compound	functional	remark	static dielectric constant
amorphous K29Se71	ML-r²SCAN	a learned potential made the glass	10.7
amorphous Al51Si25Hf16Zr8 oxide	ML-r²SCAN	a learned potential made the glass	9.4